Neural-network predictions for materials that may not exist (not first-principles results)

At the ML-r2SCAN level, La2AuPtZn4 (R32) shows a universal anisotropy index of 1.08. According to ML-r²SCAN+rVV10, MnPTe$_2$ (R-3m, no. 166) has a universal anisotropy index of 4.1.